ML-r2SCAN+U and HSE06 predicts that Sc2TiVO6 (R3) has a size of hydrostatic d of 3.6 pC/N.

ML-r2SCAN+rVV10 and r2SCAN predicts that orthorhombic Ba₂SrAg₆Ge₃Se₉S₃ (Imm2, no. 44) has a size of hydrostatic d of 1.1 pC/N.

ML-r2SCAN+U and HSE06 gives tetragonal AlAuMoO₆ (P4₂nm, no. 102) a size of hydrostatic d of 1.3 pC/N.

ML-r²SCAN gives BaY6Si3Pr6O24F2 (P3m1) a size of hydrostatic d of 1.3 pC/N.

ML-r2SCAN+rVV10 and r2SCAN predicts that rhombohedral Ag₃TaSe₃O (R3m, no. 160) has a size of hydrostatic d of 2.0 pC/N.

ML-r²SCAN predicts that half-Heusler HoNiSb has a size of hydrostatic d of 0.0 pC/N.

ML-r²SCAN predicts that wurtz-stannite Li₂CdGeO₄ has a size of hydrostatic d of 1.1 pC/N.

ML-r2SCAN+rVV10 and r2SCAN gives monoclinic Fr₃SmP₂S₈ (P2₁, no. 4) a size of hydrostatic d of 0.9 pC/N.